# Values estimated by a neural network for materials that may not exist

Ni3MoO6 (P-1, #2) by ML-r²SCAN+U and HSE06 => static dielectric constant 15
Bi2CF2 (P-3m1, #164) by ML-r²SCAN and r²SCAN+rVV10 => static dielectric constant 61
SrEr2Te4 (Pnma, #62) by ML-r²SCAN+rVV10 and PBEsol+U => static dielectric constant 16
Ca2CrO4(CO3) (P-1, #2) by ML-r²SCAN => static dielectric constant 8
TlY2AgS4 (Cmcm) by ML-r²SCAN => static dielectric constant 22
LiLaSe2 (R-3m, #166) by ML-r²SCAN => static dielectric constant 22
GdB5O9 (R3, #146) by ML-r²SCAN => static dielectric constant 5.8
ZnCN2 (I-42d, #122) by ML-r²SCAN => static dielectric constant 7
glaserite-type K3LuV2O8 by ML-r²SCANh => static dielectric constant 12
Ag3Al2GaSe6 (C2, #5) by ML-r²SCAN and r²SCAN+rVV10 => static dielectric constant 9
AgSr2F5 (Cmcm, #63) by ML-r²SCAN => static dielectric constant 6.3
KCa4(BO3)3 (Ama2, #40) by ML-r²SCAN => static dielectric constant 12